Rough figures, taken from calculations and perturbed at random

Q: What does approximate DFT-HSE06 give for a Si–Ta defect pair (Si_Hf–Ta_Hf) in HfZrO4 (HZO) (Pc) (ordered arrangement of the alloy atoms)?
A: The E(1+/1-) - E_VBM is 4.58 eV.